Q: What does ML-r2SCAN+rVV10 give for Ia-3 Dy2O3(110) with a R-3c GaF3(01-12) overlayer (remark: this method failed a lab check)?
A: The work of separation is 1.44 J/m².

Task: estimate the ML-r2SCAN+rVV10 result for Fm-3m RbH(100) with a Fm-3m Ar(100) overlayer (remark: this method failed a lab check).
Answer: work of separation 0.12 J/m²